Surrogate-model predictions

ML-estimated r2SCAN+rVV10 predicts that cubic SrPd₂(100) on top of hexagonal PbI₂(0001) (remark: this method failed a lab check: work of separation) has a work of separation of 0.8 J/m².
ML-estimated r2SCAN+rVV10 predicts that tetragonal Fe₂B(211) on top of rock-salt KF(100) (remark: this method failed a lab check: work of separation) has a work of separation of 0.5 J/m².
ML-estimated r2SCAN+rVV10 predicts that tetragonal Zr₅Te₄(100) on top of tetragonal CuInS₂(110) (remark: this method failed a lab check: work of separation) has a work of separation of 1 J/m².
ML-estimated r2SCAN+rVV10 gives tetragonal V₃B₂(201) on top of L12 NbIr₃(100) a work of separation of 5.6 J/m².